Surrogate-model predictions

When the cubic LiGa(100)/trigonal Ni2In3(01-11) interface is calculated with ML-estimated r2SCAN+rVV10, the work of separation is 1.9 J/m^2.
We ran ML-estimated r2SCAN+rVV10 on the cubic LaRu2(110)/tetragonal AlGaAs2(100) [zincblende (110)] interface (remark: this method failed a lab check: work of separation) and found that its work of separation is 2.4 J/m^2.
When Pm-3m RuAl(100) on Fm-3m Ir(110) is calculated with ML-estimated r2SCAN+rVV10, the work of separation is 5.3 J/m^2.
We ran ML-estimated r2SCAN+rVV10 on P42/mnm CoGa3(100) on R-3m Ti8C5(01-12) and found that its work of separation is 3.2 J/m^2.